Machine-learning estimates, not calculations

{"compound": "HfO2", "space_group": "Pca21", "system": "Cd on Hf's site next to a vacancy of O", "method": "ML-HSE06 hybrid DFT", "remark": "shallow levels aren't counted", "(4-/2-) transition level below the conduction band [eV]": 0.4}
{"compound": "3C-SiC", "space_group": "F-43m, #216", "system": "lithium at an interstitial site paired with a vacancy on the silicon sublattice", "method": "ML-HSE06 hybrid DFT", "pairing energy for V_Si′ + Li_i• -> (V_Si-Li_i)× (isolated defects minus complex) [eV]": 2}